Surrogate-model predictions

| Formula | Space group | Case | Theory | Migration barrier [eV] |
|---|---|---|---|---|
| tetragonal ZrO2 | - | chlorine–vacancy pair moving on the oxygen sublattice, charge state +1 | estimated r2SCAN meta-GGA | 2.43 |
| AlAs | - | carbon–vacancy pair moving on the arsenic sublattice, charge state -2 | ML-estimated HSE06 hybrid DFT | 2.56 |
| 3C-SiC | - | barium–vacancy pair moving on the carbon sublattice, charge state -2 | ML-estimated HSE06 hybrid DFT | 5.15 |
| θ-Al2O3 | - | interstitial iron (Fe_i) diffusion, charge state 0 | surrogate HSE06 hybrid DFT | 0.14 |
| anatase TiO2 | - | interstitial nickel (Ni_i) diffusion, charge state +1 | estimated r2SCAN meta-GGA | 0.71 |
| ordered ferroelectric Hf0.5Zr0.5O2 | - | interstitial manganese (Mn_i) diffusion, charge state +3 | surrogate HSE06 hybrid DFT | 2.27 |
| Ga2O3 | C2/m | P migration by the vacancy mechanism, β-phase, on Ga's site, paired with a vacancy of Ga, charge -3 | ML-r2SCAN meta-GGA | 2.94 |
| GaN | - | iron–vacancy pair moving on the gallium sublattice, charge state -4 | ML-predicted HSE06 hybrid DFT | 2.1 |
| InP | - | interstitial titanium (Ti_i) diffusion, charge state +1 | ML-predicted r2SCAN meta-GGA | 1.33 |
| Si | - | interstitial vanadium diffusion, charge state -1 | surrogate r2SCAN meta-GGA | 1.38 |
| WC-type TaN | - | palladium–vacancy pair moving on the nitrogen sublattice | ML-r2SCAN meta-GGA | 4.76 |
| Rh | - | bismuth–vacancy pair moving on the rhodium sublattice | ML-r2SCAN meta-GGA | 2.08 |